Approximate values from a learned model

With ML-r²SCAN, we obtain for TiCuNa2O4 in I-4, No. 82 a m_h of 8.5 m0.
Calculations on oxygen-site nitrogen in silicon(IV) oxide in P3221, No. 154 with ML-r²SCAN (remark: further charges may be stable) yield a trap level E_t − E_v (+/0) of 1.22 eV.
With an ML model of the study of adsorption in HSE06+D4 (starting from r2SCAN's structures), we obtain for a (1 0 0)-oriented surface of AlCuRhNi in F-43m, No. 216 a CO adsorption energy (HSE06+D4) of -2.34 eV.
With ML-r²SCAN, we obtain for Ir2Si on AlP(110) a γ_int of 0.66 J m-2.
With ML-r2SCAN+U, we obtain for CrFe15InSi15O48 in P1 a formation energy of -2.43 eV atom⁻¹.
With ML-r²SCAN, we obtain for NiRu in Pm-3m, No. 221 an electrical resistivity at 300 K of 10.8 uOhm cm.
Calculations on amorphous SiO2–La2O3 (70.1 mol% SiO2, 29.9 mol% La2O3) with an ML model of a learned potential yield a ρ of 4.36 g/cm³.
With an ML model of a learned potential, we obtain for amorphous Ge7Sb24Te24Se45 (at.%) a ρ of 5.14 g/cm³.
Calculations on amorphous HfO2–SiO2–Nb2O5 (51.2 mol% HfO2, 32.6 mol% SiO2, 16.3 mol% Nb2O5) with ML-r2SCAN+rVV10 (remark: a learned potential made the glass) yield a ρ of 5.72 g/cm³.
With ML-r²SCAN, we obtain for SrY2GeMoN6 in R3m, No. 160 a high-frequency dielectric constant ε_∞ of 6.50.
With ML-r²SCAN, we obtain for Sn2TlNaS3 in C2, No. 5 a high-frequency dielectric constant ε_∞ (r2SCAN) of 8.7.
Calculations on Ag3Ba in I4/mmm, No. 139 with ML-r²SCAN yield an electrical resistivity at 300 K of 20.9 uOhm cm.